Machine-learning estimates, not calculations

According to ML-predicted r²SCAN+rVV10, the HfH2(112) [I4/mmm]/GaPO4(0001) [P3_121] interface (remark: this method failed a lab check: work of separation) has a work of separation of 2.9 J/m². According to ML-predicted r²SCAN+rVV10, the Pb(111)/TaN-ended tungsten carbide-structured TaN(10−11) interface (remark: this method has passed no lab check, and failed one on pairs that react) has a work of separation of 1.6 J/m². At the ML-predicted r²SCAN+rVV10 level, the Li(100) [Im-3m]/TiSi(001) [Pnma] interface shows a work of separation of 1.8 J/m². According to ML-predicted r²SCAN+rVV10, Cmcm Sr3Sn2O7(100) on I-42d ZnGeAs2(100) has a work of separation of 1 J/m². At the ML-predicted r²SCAN+rVV10 level, the Mo3Ge(110) [Pm-3n]/HfO2(001) [P4_2/nmc] interface (remark: this method failed a lab check: work of separation) shows a work of separation of 2 J/m². According to ML-predicted r²SCAN+rVV10, Pm-3m TmAu(100) on P-4m2 HgCdTe2(100) [zincblende (110)] (remark: this method failed a lab check: work of separation) has a work of separation of 2 J/m². According to ML-predicted r²SCAN+rVV10, the PtP2(100) [Pa-3]/AgAlS2(101) [I-42d] interface has a work of separation of 1.1 J/m². According to ML-predicted r²SCAN+rVV10, P4/nmm NaMgAs(001) on I4/mmm BaO2(001) has a work of separation of 0.4 J/m². At the ML-predicted r²SCAN+rVV10 level, the NbIr(101) [P4/mmm]/BaPd(010) [Cmcm] interface shows a work of separation of 1.9 J/m². At the ML-predicted r²SCAN+rVV10 level, the LaGa2(0001) [P6/mmm]/Cs2HgO2(001) [I4/mmm] interface (remark: this method failed a lab check: work of separation) shows a work of separation of 0.4 J/m². At the ML-predicted r²SCAN+rVV10 level, R-3m Sb(0001) on Pnnm NiSb2(010) shows a work of separation of 0.5 J/m². According to ML-predicted r²SCAN+rVV10, the Ir(001)/Ta-ended Ta2N(10−11) interface (remark: this method has passed no lab check, and failed one on pairs that react) has a work of separation of 6.1 J/m². At the ML-predicted r²SCAN+rVV10 level, P4/mmm TaRu(101) on I4/mmm In(101) shows a work of separation of 2.6 J/m². According to ML-predicted r²SCAN+rVV10, the LaPb3(110) [Pm-3m]/Co(0001) [P6_3/mmc] interface has a work of separation of 2.3 J/m². At the ML-predicted r²SCAN+rVV10 level, the La(001)/WSi2(101) interface (remark: this method has passed no lab check, and failed one on pairs that react) shows a work of separation of 3 J/m². At the ML-predicted r²SCAN+rVV10 level, the MoP(10-10) [P-6m2]/AlInAs2(112) [P-4m2] [zincblende (110)] interface (remark: this method failed a lab check: work of separation) shows a work of separation of 1.2 J/m². According to ML-predicted r²SCAN+rVV10, Fm-3m Rh(111) on I41md TaAs(001) has a work of separation of 5.9 J/m². According to ML-predicted r²SCAN+rVV10, Pm-3m RuAl(110) on P4/mmm MnIr(110) has a work of separation of 4.7 J/m². At the ML-predicted r²SCAN+rVV10 level, the Sr(111)/RuSi(110) interface (remark: this method has passed no lab check, and failed one on pairs that react) shows a work of separation of 1.9 J/m². According to ML-predicted r²SCAN+rVV10, Pnma Co2Si(001) on Cmcm ZrGe2(021) has a work of separation of 3 J/m². At the ML-predicted r²SCAN+rVV10 level, Pm-3m Ba3SnO(110) on P63/mcm Ti5Si3(10-11) shows a work of separation of 1.4 J/m². According to ML-predicted r²SCAN+rVV10, Fm-3m PaAs(100) on I41md NbP(001) has a work of separation of 3.4 J/m². According to ML-predicted r²SCAN+rVV10, P63/mmc Nb2GaC(0001) on P63mc ZnO(10-10) (remark: this method failed a lab check: work of separation) has a work of separation of 3.2 J/m². At the ML-predicted r²SCAN+rVV10 level, the TaNi2(112) [I4/mmm]/W(100) [Pm-3n] interface shows a work of separation of 5.5 J/m².